At the ML-r²SCAN+rVV10 level, Pm-3n Cr3Si(110) on F-43m BeS(110) (remark: this method failed a lab check) shows an ideal work of separation (W_sep) of 2.13 J/m².
At the ML-r²SCAN+rVV10 level, Sc0.74Ta0.26O1.76 glass (remark: a learned potential made the glass) shows a Young's modulus of 129 GPa.
According to ML-r²SCAN+rVV10, P63/mcm Ta5N6(0001) on I4/mmm Tb2O2Te(103) (remark: this method failed a lab check) has an ideal work of separation (W_sep) of 1.76 J/m².
At the ML-HSE06 level, Pb2PtPd4MgO10 (space group P2_12_12_1, #19) shows an estimated band-gap energy of 1.80 eV.
According to ML-r2SCAN, Cu and V on each other's sites in Cu3V2O8 (space group P21/c) (charge: 0) has an energy cost of swapping two nearby atoms of 2.86 eV.
According to ML-RPBE, the (010) surface plane of Sn2FeCa2 (space group C2/m, #12) has an E_ads(H) from RPBE of -0.47 eV.
According to ML-r²SCAN+rVV10, C12H15N3O (space group P-1, #2) has a ΔE_f of -0.11 eV per atom.
According to ML-r²SCAN and r²SCAN+rVV10, ordered Hg0.5Cd0.5Se (space group P-4m2, #115) has a clamped-ion dielectric permittivity ε(∞) of 9.6.
According to ML-r²SCAN with HSE06 band edges, Li on Mg's site in Mg2C (space group Fm-3m) (remark: further charges may be stable) has a (0/-) defect level above the top of the valence band of 0.05 eV.
According to ML-r²SCAN+rVV10 with HSE06 band edges, Cmc2_1 Al4CO4(110) contacted by P6_3/mmc Pr(0001), lattice match 2 (remark: this method failed a lab check; 4f levels left out) has an n-type barrier height of 1.82 eV.
According to ML-HSE06, a Cu interstitial defect in La2GeMoO8 (space group I-4, #82) (remark: further charges may be stable) has a (0/-) defect level above the top of the valence band of 3.81 eV.
According to an ML model of a dielectric-dependent hybrid with spin–orbit coupling, a BaZr0.25Ge0.75O3/NaTa0.5Sb0.5O3 heterostructure grown on PbHf0.25Ti0.75O3(001) (remark: this method failed a lab check) has a valence band offset E_v(BaZr0.25Ge0.75O3) − E_v(NaTa0.5Sb0.5O3) of 0.50 eV.
According to an ML model of a dielectric-dependent hybrid with spin–orbit coupling, PbTiO3/Ba0.5Pb0.5Sn0.25Ti0.75O3 on Ba0.5Pb0.5TiO3(001) (remark: this method failed a lab check) has a conduction band offset E_c(Ba0.5Pb0.5Sn0.25Ti0.75O3) − E_c(PbTiO3) of -0.07 eV.
According to ML-r²SCAN+rVV10 with HSE06 band edges, Pb(001) on WO3(001) has an n-type barrier height of 0.26 eV.
According to ML-r²SCAN+rVV10, the Cu(110)/monolayer α-In2Se3 (tetrahedral In down) contact has an energy per unit area to separate the interface into unrelaxed slabs of 0.92 J/m².
At the ML-r²SCAN and r²SCAN+rVV10 level, CdZn(CN2)2 (space group I-42d) shows a clamped-ion dielectric permittivity ε(∞) of 3.56.
At the ML model of a dielectric-dependent hybrid with spin–orbit coupling level, LaYO3/PbZr0.75Sn0.25O3 on K0.5Na0.5TaO3(001) (remark: this method failed a lab check) shows a valence band offset E_v(LaYO3) − E_v(PbZr0.75Sn0.25O3) of -0.60 eV.
According to ML-r²SCAN+rVV10, NiAl(110) on rutile-type SiO2(110) (remark: this method failed a lab check) has a separation work of 0.91 J/m².
At the ML-r2SCAN level, a dilute Zr solute in elemental tin (space group I4_1/amd, #141) shows a heat of solution with respect to the pure elemental solute of 0.24 eV.
At the ML-r²SCAN with HSE06 band edges level, Sc5Sn3 on Si(110) (remark: this method failed a lab check) shows an n-type barrier height of 0.27 eV.
According to ML-r²SCAN+rVV10, the (201) surface plane of BiY5Te5 (space group C2/m, #12) has a work function φ of 3.47 eV.
At the ML-r²SCAN+U level, the (021) surface plane of CdCr2RaF11 (space group Cmm2, #35) shows a specific surface energy of 0.36 J/m².
According to an ML model of a dielectric-dependent hybrid with spin–orbit coupling, a KNbO3/Sr0.5Pb0.5Sn0.25Ti0.75O3 heterostructure grown on KTaO3(001) (remark: this method failed a lab check) has a valence band offset E_v(KNbO3) − E_v(Sr0.5Pb0.5Sn0.25Ti0.75O3) of -0.67 eV.
At the ML-r2SCAN level, HfPt3 on ZnO(0001) shows an interface energy of 0.48 J/m².